Calculated results with some random noise added

1. Al2O3, S_O–V_O pair [0], corundum: approximate r2SCAN (remark: At the highest saddle the closed shell isn't the lowest electronic state) hopping barrier for long-range diffusion (within the (0 0 1) plane) 4.3 eV
2. Y3Al5O12, +1 state of Ru(i), garnet, unpaired electrons: 1: approximate r2SCAN migration enthalpy (along [1 1 1]) 0.9 eV
3. MgO, Mg-site Cd with an adjacent Mg vacancy [-2], rock-salt: approximate r2SCAN migration enthalpy (in all three dimensions) 2.04 eV
4. Ga2O3 (C2/m), vacancy-mediated calcium diffusion, β-phase, on Ga's site, paired with a vacancy of Ga, charge -4: approximate r2SCAN (remark: The guest and the vacancy have formal charges of one sign, so they may repel, and be kept together only by the definition; In r2SCAN a form with the empty site further from the guest, or the host further rearranged, lies up to 0.5 eV below the lowest compact form; The r2SCAN search in 90 sites also met a path whose top is at only about 1.8 eV) migration barrier (along [0 1 0]) 1.83 eV
5. LaAlO3 (R-3c), Mo migration by the interstitial mechanism, rhombohedral, charge +2, unpaired electrons: 4: approximate HSE06 (remark: If the spin changes on the way, to 2 unpaired electrons, the barrier in r2SCAN could be as low as 0.89 eV; If the spin changes on the way, to 2 unpaired electrons, the barrier in HSE06 could be as low as 0.89 eV; If the spin changes on the way, to 0 unpaired electrons, the barrier in r2SCAN in the smaller cell could be as low as 1.03 eV; In r2SCAN, in the smaller cell, this record's own spin lies at only 1.24 eV at the highest saddle of the path with 0 unpaired electrons) migration barrier (in all three dimensions) 2.32 eV
6. wurtzite ZnO, N_i with charge +1, unpaired electrons: 2: approximate r2SCAN rate-limiting migration barrier (in all three dimensions) 2.77 eV
7. GeO2, vacancy-mediated Al_Ge (V_Ge partner) with charge -5, rutile: approximate r2SCAN (remark: The guest and the vacancy have formal charges of one sign, so they may repel, and be kept together only by the definition) migration energy (along [1 -1 0]) 2.85 eV
8. C, diffusing Zr interstitials in charge state 0, diamond-cubic: approximate r2SCAN (remark: r2SCAN's barrier changed by +0.37 eV from the smaller supercell to the larger, so it may not be converged in the cell's size) migration energy (in all three dimensions) 3.77 eV
9. Si (Fd-3m), Sn interstitial with charge +2, diamond-cubic: approximate r2SCAN migration barrier (in all three dimensions) 1.19 eV
10. 3C-SiC (F4̄3m), vanadium hopping between interstitial positions, q=+2, unpaired electrons: 3: approximate DFT (r2SCAN) (remark: If the spin changes on the way, to 1 unpaired electrons, the barrier in r2SCAN could be as low as 2.49 eV; If the spin changes on the way, to 1 unpaired electrons, the barrier in HSE06 could be as low as 2.58 eV) E_mig for 3D diffusion 3.06 eV
11. ZnTe (F-43m), interstitial B in the -1 charge state, zinc-blende: approximate r2SCAN migration energy (in all three dimensions) 0.76 eV
12. Mo (Im-3m), Ni on the Mo site paired with a Mo vacancy, bcc: approximate r2SCAN hopping barrier for long-range diffusion (in all three dimensions) 1.79 eV
13. GaN (P63mc), Br interstitial carrying total charge -1, wurtzite: approximate r2SCAN hopping barrier for long-range diffusion (in all three dimensions) 1.61 eV
14. BAs (F-43m), substitutional Sn on the B sublattice diffusing with a B vacancy with charge -2, zinc-blende: approximate HSE06 (remark: The r2SCAN search in 216 sites also met a path whose top is at only about 3.6 eV) long-range migration barrier (in all three dimensions) 4.03 eV
15. Si3N4 (P63/m), Be_i^+2, β-phase: approximate HSE06 migration enthalpy (along [0 0 1]) 0.57 eV
16. SnO (P4/nmm), interstitial vanadium diffusion, tetragonal, +2 charge state, unpaired electrons: 3: approximate DFT (r2SCAN) barrier to migration along the (0 0 1) plane 1.51 eV
17. WSe2, mobile interstitial Pd in charge state 0, bulk 2H: approximate r2SCAN migration barrier (within the (0 0 1) plane) 0.49 eV
18. InP (F-43m), interstitial Li diffusion, zinc-blende, charge +1: approximate HSE06 kinetic barrier to long-range diffusion (in all three dimensions) 0.84 eV